Machine-learning estimates, not calculations

CaHI(001) [P4/nmm] on MgSb2O6(001) [P42/mnm] by ML-r²SCAN+rVV10 -> work of interfacial separation 0.35 J m-2